Estimates, from a fitted model

# ML-estimated elastic constant C44 [gigapascals]; ML-estimated enthalpy of formation [eV/atom]; ML-estimated thermal conductivity [W/(cm K)]; ML-estimated Debye temperature [kelvin]
Ho2W2O7: 70, -2.92, 0.0357, 400
ZnSn: 15.0, -0.02, 0.64, 200
SrBi2Ga2O7: 26.5, -2.00, 0.0144, 280
Ti5Pb3: 36.8, -0.27, 0.0265, 220
Cs0.95Li0.05VBr3: 6.6, -1.64, 0.0073, 150
Yb0.5Lu0.5Cu2: 30.9, -0.26, 0.387, 220
Mn3Lu3SiGe2: 78, -0.64, 0.0246, 310
Mo3In7: 56, 0.02, 0.052, 270
Mg0.39Fe0.61O: 81, -2.11, 0.064, 590
Ca2Zr7O16: 95, -3.75, 0.0257, 570
BaCsBr3: 7.0, -2.42, 0.0061, 140
Be0.2Lu0.8Ni2B2C: 63, -0.45, 0.220, 410
CaO12: 6.5, -0.41, 0.0138, 270
Mn0.799Co0.141O: 67, -1.94, 0.0480, 490
Ag3NaCr2O8: 14.4, -1.29, 0.0092, 260
Sc2Zr0.3H2: 41.6, -0.58, 0.152, 500